# Output of a DFT surrogate for materials that may not exist

Compound; Symmetry; Functional; Widest phonon gap [cm-1]
trigonal Al4O9Sc2; P-3c1; ML-r2SCAN; 1
rhombohedral AsF6Rb; R3; ML-r2SCAN; 148
Y3Sc3Au2N2; P3m1; ML-r2SCAN; 64
orthorhombic ScZr2; Pmma; ML-r2SCAN; 0